Estimates, from a fitted model

For each compound: ML-estimated zero-frequency dielectric constant; ML-estimated enthalpy of formation [eV/atom]; ML-estimated thermal conductivity [W/mK]; ML-estimated bulk modulus B [GPa]
Ca4ErBi3O10, 20, -2.5, 1.32, 67
BiTiO3 (C2/c, monoclinic), 160, -2.3, 1.71, 120
Cr10Ag6O33 (P-1), 9, -1.3, 1.59, 39
Ba1.84Sr0.16YNbCe0.016O6.032 (Fm-3m, cubic), 45, -3.4, 2.84, 140
ZnIF, 7.4, -1.6, 1.63, 23
barium erbium niobate, 38, -3.4, 2.96, 150
BaPtSi3O9, 7.2, -2.7, 2.67, 80
NdSr4Al3O10, 13, -3.4, 1.45, 110
Sc0.6Al0.4N, 30, -1.9, 9.0, 200
CsLi2MgVO5, 8, -2.6, 1.89, 54
SrTiO4, 21, -2.9, 2.31, 100
BeNb2O6, 29, -2.9, 3.73, 180
NdAgMo2O8, 13, -2.2, 1.53, 90
zirconium(IV) bromide, 6.0, -1.6, 0.93, 11
MgZrTa2S8, 36, -1.3, 2.13, 49
Ti0.46Mn0.54N, 41, -1.2, 12.3, 200
Ca0.07Mg0.93O, 11, -3.1, 13.4, 160
CeBeO3, 21, -3.4, 7.9, 170
ScHfO4, 23, -3.8, 3.67, 190
Bi0.82Y0.18VO4, 33, -2.2, 1.50, 80
Cu0.74Zn0.26SeO3, 8, -1.0, 1.87, 40
CuGeTeO6, 11, -1.3, 6.8, 130
Na2BaO2, 15, -2.1, 3.49, 58
PrSnO3, 20, -2.8, 2.39, 120
Sr3As6O6N8, 11, -1.0, 3.56, 63
ZnH8SeO8, 5.7, -1.1, 1.07, 26
CdZrTa2O8, 28, -3.0, 2.29, 170
YbTmO3, 19, -3.9, 3.78, 160
Rb2Sr3Li2Br3F7, 7.8, -3.3, 1.08, 38
La6Mg3Zn2Sn3O20, 20, -3.0, 2.67, 150
Cs0.06Rb0.94KZn2O3, 10, -1.7, 1.73, 62
Na2Bi2ZnO5, 19, -1.5, 1.51, 54